Calculated results with some random noise added

Calculations on the Sc-on-Hf substitution and a vacancy left by a missing O atom on neighbouring sites in HfO2 (Pca21) with approximate HSE06 yield a transition level below conduction band (+1/0) of 2.15 eV.